an ML model of the study of adsorption in HSE06 (starting from r²SCAN+rVV10's structures) predicts that a (120) slab of AgZn2InSe4 (space group Pmn21) has an adsorption energy of H by HSE06 of 1.11 eV.
ML-r²SCAN gives a (111) slab of FeGeO (space group Amm2) a work function of 4.36 eV.